{"formula": "amorphous Ge21Te35Se13S31 (at.%)", "xc": "ML-r2SCAN with HSE06's shift", "remark": "a learned potential made the glass; this method failed a lab check", "predicted band gap energy by the Tauc method [eV]": 1.07}
{"formula": "amorphous Ta52La17Si17Al14 oxide", "xc": "ML-r2SCAN with HSE06's shift", "remark": "a learned potential made the glass; this method failed a lab check", "predicted band gap energy by the Tauc method [eV]": 4.99}
{"formula": "amorphous Ge20Sb26Se28Te26", "xc": "ML-r2SCAN with HSE06's shift", "remark": "a learned potential made the glass; this method failed a lab check", "predicted band gap energy by the Tauc method [eV]": 0.76}
{"formula": "amorphous Si0.32B0.24Al0.23La0.21O0.66N0.66", "xc": "ML-r2SCAN with HSE06's shift", "remark": "a learned potential made the glass; this method failed a lab check", "predicted band gap energy by the Tauc method [eV]": 4.46}
{"formula": "amorphous Si42Ge32S26", "xc": "ML-r2SCAN with HSE06's shift", "remark": "a learned potential made the glass; this method failed a lab check", "predicted band gap energy by the Tauc method [eV]": 1.08}
{"formula": "amorphous (Ta2O5)0.818(TeO2)0.182", "xc": "ML-r2SCAN with HSE06's shift", "remark": "a learned potential made the glass; this method failed a lab check", "predicted band gap energy by the Tauc method [eV]": 4.49}
{"formula": "amorphous (TeO2)0.71(PbO)0.18(ZrO2)0.11", "xc": "ML-r2SCAN with HSE06's shift", "remark": "a learned potential made the glass; this method failed a lab check", "predicted band gap energy by the Tauc method [eV]": 3.60}
{"formula": "amorphous (ZrO2)0.675(Nb2O5)0.136(HfO2)0.142(Al2O3)0.047", "xc": "ML-r2SCAN with HSE06's shift", "remark": "a learned potential made the glass; this method failed a lab check", "predicted band gap energy by the Tauc method [eV]": 4.45}